Estimates, from a fitted model

# ML-estimated static permittivity; ML-estimated Debye temperature Θ_D [K]
BaZnGe2O6 | 10, 373
AgSn1.7Ge0.3P3O12 [No. 167] | 7.8, 478
Al5B0.97O9N0.03 | 6.8, 773
SmGaO3 | 20, 513
Ca3Ni2F10 | 7.5, 479
Sr2PN3 | 15, 424
CaLaAlSe4 | 14, 237
Cs4HgSe4H0.94Li0.06O0.5 | 9, 115